Compound & Space group & Method & Total (electronic + ionic) dielectric constant \\
\hline
Sc3Ga3C2O5 & C222 & ML-r2SCAN meta-GGA & 17.8 \\
LiWF$_6$ & P-1 & ML-r2SCAN meta-GGA & 5.94 \\
Ba$_3$Zr$_2$O$_7$ & I4/mmm & ML-r²SCAN0 & 35.0 \\
AlIn$_8$GaP$_{10}$ & Imm2 & ML-r2SCAN meta-GGA & 12.1 \\
Ag$_3$AsSe$_3$ & R3c & ML-r²SCAN and r²SCAN+rVV10 & 12.1 \\
Li$_2$CaMgAg$_2$O$_4$ & P-1 & ML-r2SCAN meta-GGA & 10.4 \\
CaCO$_3$ & R-3c & ML-HSE06 hybrid DFT & 8.5 \\
RbNaLu$_2$O$_4$ & R3m & ML-HSE06 hybrid DFT & 14.0 \\
ZrPtGe & F-43m & ML-r2SCAN meta-GGA & 20.1 \\
Hf2TcSe4O2 & P-1 & ML-r2SCAN meta-GGA & 17.5 \\
Cs$_2$SnF$_6$ & P-3m1 & ML-r2SCAN meta-GGA & 6.24 \\
MgSiO$_2$H$_2$ & Pc & ML-r²SCANh & 5.36 \\
Tl2Pt2O7 & Fd-3m & ML-r²SCANh & 14.4 \\
Ho$_3$CuGeS$_7$ & P-3 & ML-r²SCAN and PBEsol+U & 16.0 \\
Hf8Ta7RuC6N27 & Pc & ML-r2SCAN meta-GGA & 26.3 \\
BeCdGe$_2$P$_4$ & I-4 & ML-r²SCANh & 11.5 \\
Rb$_2$S & Fm-3m & ML-r²SCAN and r²SCAN+rVV10 & 5.62 \\
Sr$_2$Ag(AsO$_4$)$_2$ & P-1 & ML-r²SCAN and HSE06 & 8.2 \\
Rb4HfO4 & P-1 & ML-r2SCAN meta-GGA & 7.7 \\
CuSbI & Cmc2$_1$ & ML-r²SCAN and r²SCAN+rVV10 & 11.5 \\
Al$_2$BP$_3$O$_{12}$ & P6$_3$/m & ML-r²SCANh & 5.42 \\
Na3LiMo6Se8 & P-1 & ML-r2SCAN meta-GGA & 16.4 \\
TaAsO$_4$ & P3$_2$21 & ML-r2SCAN meta-GGA & 18.0 \\
Pb(OH)Br & Pnma & ML-r2SCAN meta-GGA & 25.0 \\